Cl2H10N6O4Ti4Zn (space group P21/c)
functional: ML-r²SCAN+rVV10
average volume per atom: 11 Å^3/atom

F4HgSn (space group I-4m2)
functional: ML-r²SCAN shifted to the HSE06 gap
predicted optical absorption onset relative to Eg: 0.57 eV

AlCa5Mg2 (space group I4/mcm)
functional: ML-r2SCAN meta-GGA
ε2^inter(0.5 eV): 83

TiNbPdCu (space group P4mm)
functional: ML-r2SCAN meta-GGA
hyperbolic spectral bandwidth Δ(ħω): 0.00 eV

Fddd Ag2SO4(001) with an I-42d MgGeAs2(001) overlayer
functional: ML-r²SCAN+rVV10
interface dipole barrier: -0.1 eV

HfO4Zn2 (space group Imma)
functional: ML-r²SCAN shifted to the HSE06 gap
long-wavelength limit of the optical refractive index n∞: 2.0

Be4N7PSi2 (space group C2), at 300 kelvin
functional: ML-r2SCAN meta-GGA
isochoric volumetric heat capacity: 2.6 MJ/(m³ K)

C4FeLa2Tc (space group C2/m)
functional: ML-r2SCAN meta-GGA
K/μ: 2.4

GaLa3Y4 (space group Pmm2)
functional: ML-r2SCAN meta-GGA
ε2^inter(5 eV): 4.4

Ga3RuTb (space group Pm-3m)
functional: ML-r2SCAN meta-GGA
lowest plasmon frequency: 16 eV

Au5Ni4Pd (space group P4/mmm)
functional: ML-r2SCAN meta-GGA
reflectance at 550 nm: 60 %

AgAlBaSr (space group R3m)
functional: ML-r²SCAN+rVV10
ε2^inter(3 eV): 2.6